Estimates from a network trained on simulations for materials that may not exist (not first-principles results):

As2 Sr2 Zn1 in Cmc21, (100) face, from the bulk band edges by ML-r2SCAN+rVV10 → valence band maximum below the vacuum level 3.74 eV
Al2 Mg1 N4 Si1 in I-42m, (102) face, from the bulk band edges by ML-DFT-r2SCAN → valence band maximum below the vacuum level 6.10 eV